All values below are estimates from a machine-learned model of what the named method would give, not calculations or measurements. Some random noise has been added.

With exchange and correlation described by ML-estimated HSE06, the complex binding energy (positive means attraction) for neutral pair from neutral constituents for the Au-Cl pair (Au$_\text{Si}$–Cl$_\text{i}$) in silicon is 1.2 eV.
[ML-estimated HSE06] The pair binding energy (neutral defects, > 0 is attractive) for interstitial Co next to interstitial vanadium in diamond cubic Si (Fd-3m) is about 2.04 eV.
Property: binding energy Eb (neutral pair from neutral constituents, energy cost of separating the pair); system: Re on Si's site next to Ru on Si's site in zinc-blende SiGe (F-43m, an ordered alloy); ML-estimated HSE06 value: 0.68 eV.
Our ML-estimated HSE06 estimate of the binding energy (positive if they attract) (between neutral defects) for the (Ca_Ge–Ru_i) defect complex in diamond-cubic germanium is 1.71 eV.
